Surrogate-model predictions

Task: estimate the estimated hybrid DFT (HSE06) result for Cd(Zr)-La(Zr) in monoclinic HfZrO₄ (space group Pc) (long-range-ordered alloy).
Answer: association energy (isolated defects minus complex) for neutral pair from neutral constituents 0.79 eV

Task: estimate the ML-hybrid DFT (HSE06) result for Cl(C)-O(C) in cubic diamond (C).
Answer: association energy (isolated defects minus complex) for Cl(C)⁺² + O(C)⁰ ⇌ (Cl(C)–O(C))⁺² 4.74 eV

Task: estimate the ML-estimated hybrid DFT (HSE06) result for Nb(Hf)-Coᵢ in monoclinic HfO₂.
Answer: association energy (isolated defects minus complex) for neutral pair from neutral constituents 0.44 eV

Q: What does ML-hybrid DFT (HSE06) give for Li(La)-V(O) in A-La₂O₃ (remark: shallow levels aren't counted)?
A: The acceptor ionization energy (-1/0) is 4.22 eV.

Q: What does estimated hybrid DFT (HSE06) give for Nb migration by the interstitial mechanism in HfSiO4 (space group I41/amd) (zircon-type, charge +3)?
A: The migration barrier is 0.66 eV.

Task: estimate the ML-hybrid DFT (HSE06) result for Cᵢ-Hᵢ in corundum (Al₂O₃) (remark: shallow levels aren't counted).
Answer: (+3/+5) level relative to the valence band maximum 1.67 eV

Task: estimate the ML-hybrid DFT (HSE06) result for B on Si's site next to Lu on C's site in 3C-SiC (space group F-43m).
Answer: association energy (isolated defects minus complex) for B(Si)⁻¹ + Lu(C)⁺² ⇌ (B(Si)–Lu(C))⁺¹ 3.05 eV

Q: What does ML-predicted hybrid DFT (HSE06) give for Al(Ga)-P(Ga) in wurtzite GaN (space group P6₃mc)?
A: The association energy (isolated defects minus complex) for neutral pair from neutral constituents is 0.1 eV.

Task: estimate the estimated hybrid DFT (HSE06) result for Cᵢ-Naᵢ in baddeleyite (ZrO₂).
Answer: association energy (isolated defects minus complex) for E_F at midgap -0.33 eV

Task: estimate the ML-hybrid DFT (HSE06) result for Zn(La)-V(Al) in rhombohedral perovskite LaAlO₃ (remark: shallow levels aren't counted).
Answer: (-2/-1) level relative to the valence band maximum 1.24 eV

Task: estimate the surrogate hybrid DFT (HSE06) result for La(Si)-N(O) in sinoite (Si₂N₂O) (remark: shallow levels aren't counted).
Answer: acceptor ionization energy (-1/0) 2.41 eV

Q: What does ML-hybrid DFT (HSE06) give for Ga(Mg)-Hf(Mg) in B1 MgO?
A: The association energy (isolated defects minus complex) for neutral pair from neutral constituents is 1.35 eV.

Q: What does estimated hybrid DFT (HSE06) give for K(Ga)-Mo(Ga) in β-Ga₂O₃ (space group C2/m)?
A: The association energy (isolated defects minus complex) for K(Ga)⁻² + Mo(Ga)⁺² ⇌ (K(Ga)–Mo(Ga))⁰ is 1.65 eV.

Task: estimate the ML-predicted DFT (r2SCAN) result for Siᵢ migration in fluorite-type CaF₂ (space group Fm-3m) (q = +4).
Answer: migration barrier 2.33 eV

Task: estimate the estimated hybrid DFT (HSE06) result for Ge on Ga's site next to Na on Ga's site in zinc-blende GaSb (space group F-43m).
Answer: association energy (isolated defects minus complex) for neutral pair from neutral constituents 1.11 eV

Task: estimate the ML-predicted hybrid DFT (HSE06) result for La(B)-P(N) in h-BN.
Answer: association energy (isolated defects minus complex) for La(B)⁺² + P(N)⁺² ⇌ (La(B)–P(N))⁺⁴ 2.33 eV